These calculated values have been blurred a little, so none is exact.

The table lists the approximate r²SCAN+rVV10 unrelaxed work of separation for ML antimonene in contact with Zr(10-10) (remark: the sheet didn't stay whole) as 5.21 J/m².
What does approximate r²SCAN+rVV10 with HSE06 band edges give for the electron barrier of a PtIn2(110) [Fm-3m] contact to YPtSb(110) [F-43m] (remark: this method failed a lab check: a barrier's change between two metals on one substrate)? 0.59 eV.
When a vertical BiOI/WSi2N4 heterostructure of monolayers (remark: this method failed a lab check: barrier for holes) is treated with approximate r²SCAN+rVV10 with HSE06 band edges, the hole barrier from the lower sheet into the upper is about 1.18 eV.
Next is the Sn–Sn complex (Sn_In–Sn_In) in c-In2O3, where approximate HSE06 puts the binding energy (positive if they attract) (Fermi level at the host's own trapped hole's level) at about -0.61 eV.
The approximate r2SCAN data give the solute-vacancy binding energy (positive if they attract) for Ge migration by the vacancy mechanism in Pt (Fm-3m, fcc, on Pt's site, paired with a vacancy of Pt) as 0.2 eV.
The approximate HSE06 binding energy (positive if they attract) (between neutral defects) for the Mg–Y complex (Mg_Hf–Y_Zr) in HfZrO4 (Pc, ordered alloy structure) (remark: the host may rearrange around Mg_Hf–Y_Zr(0); the host may rearrange around Mg_Hf(0)) is about 0.72 eV.
The hole barrier from the lower sheet into the upper for a vertical MoSSe/ZrSe2 heterostructure of monolayers (remark: this method failed a lab check: barrier for holes), according to approximate r²SCAN+rVV10 with HSE06 band edges, is 0.2 eV.
Based on approximate r2SCAN, the lowest energy found relative to the nearest pair (charge 0, 4.57 Å apart) for the F–Na complex (F_O–Na_Zn) in wurtzite ZnO is estimated at about 0.13 eV.
[approximate r2SCAN] The lowest energy found relative to the nearest pair (charge 0, 4.81 Å apart) for the Ca–vacancy complex (Ca_Zr–V_O) in baddeleyite (ZrO2) is about 0.80 eV.
The approximate r2SCAN data give the transition level above valence band (+4/+3) for Be on Ga's site next to N on O's site in beta-Ga2O3 (C2/m) (remark: Be_Ga–N_O(+4) has rearranged away from the named sites; Be_Ga–N_O(+4) may not be converged; the host may rearrange around Be_Ga–N_O(+3); the host may rearrange around Be_Ga–N_O(+4)) as about 0.4 eV.
Density functional theory with approximate HSE06 + spin-orbit coupling puts the hole barrier from the first layer into the second for the interface of In0.8125Al0.1875As0.1875Sb0.8125 with InxAl1−xSb (x = 0.5625), (001) orientation, at the in-plane lattice constant of InSb at 0.29 eV.
Next is a vertical InOBr/phosphorene heterostructure of monolayers, where approximate r²SCAN+rVV10 with HSE06 band edges puts the electron barrier from the lower sheet into the upper at -0.94 eV.
For Pd-doped Ta at 600 K, approximate r2SCAN gives the segregation energy at the deepest site as about -0.5 eV.
As for Ga in Pt at 800 K, the free energy of segregation to grain boundaries with approximate r2SCAN comes out at -0.26 eV.
